Estimates for ideal, clean interfaces

Compound; Theory; Remark; Interfacial work of separation [J m-2]
YZn (100) on Mo₃Ge (100); surrogate r2SCAN+rVV10; -; 3.84
Fm-3m TiC(100) on Cmc21 MoP2(010); surrogate r2SCAN+rVV10; -; 1.75
Nb₄O₅ (100) on W₅Si₃ (100); surrogate r2SCAN+rVV10; -; 2.66
Cu₂GeTe₃ (010) on Ta (100); surrogate r2SCAN+rVV10; -; 2.99
Fm-3m Al(111) on Pnma Cr3C2(001); surrogate r2SCAN+rVV10; -; 3.94
ZrH₂ (101) on TlInSe₂ (211); surrogate r2SCAN+rVV10; this method failed a lab check: work of separation; 0.94
Pb (100) on MgV₂O₆ (001); surrogate r2SCAN+rVV10; this method failed a lab check: work of separation; 0.33
ScPd₃ (100) on MgAl₂C₂ (0001); surrogate r2SCAN+rVV10; this method failed a lab check: work of separation; 2.76
WSi₂ (101) on BaMoO₃ (110); surrogate r2SCAN+rVV10; -; 1.84
PdSi (111) on LuN (100); surrogate r2SCAN+rVV10; this method failed a lab check: work of separation; 1.54
NiSi (001) on PtCoO₂ (112̄0); surrogate r2SCAN+rVV10; -; 3.06
Ag (111)/lithium niobate-type LiNbO₃ (112̄0) interface; surrogate r2SCAN+rVV10; this method failed a lab check: a work of adhesion's change between two substrates; 0.61
MgAg (110) on LaBi (100); surrogate r2SCAN+rVV10; -; 1.21
CoSn (0001) on hexagonal C (0001); surrogate r2SCAN+rVV10; -; 0.3
Ni (100) on YPt₂ (111); surrogate r2SCAN+rVV10; -; 3.63
Sn (101) on Nb₂C (201); surrogate r2SCAN+rVV10; -; 2.85